Machine-learning estimates, not calculations

Task: estimate the ML-estimated r2SCAN+rVV10 result for VRh₃(100) on a PrMg(100) substrate.
Answer: work of separation per unit area 3.96 J/m²

Q: What does ML-estimated r2SCAN+rVV10 give for Tm(0001) on a LaOS(110) substrate (remark: this method failed a lab check: work of separation)?
A: The work of separation per unit area is 2.87 J/m².

Task: estimate the ML-estimated r2SCAN+rVV10 result for cubic CsPbBr₃(110) on a Mg₂GeO₄(110) substrate.
Answer: work of separation per unit area 1.02 J/m²

Q: What does ML-estimated r2SCAN+rVV10 give for In(110) on a V₆Si₅(010) substrate?
A: The work of separation per unit area is 2.15 J/m².